At the ML model of the study of adsorption in HSE06 (starting from r²SCAN's structures) level, monoclinic MnAg₂Te₂(100) (P2/c) shows an adsorption energy of H by HSE06 of 1.17 eV.
According to an ML model of the study of adsorption in HSE06 (starting from r²SCAN's structures), hexagonal Pt₈Al₅Nb₆Ti₃(0001) (P6₃/mmc) has an adsorption energy of S by HSE06 of -2.51 eV.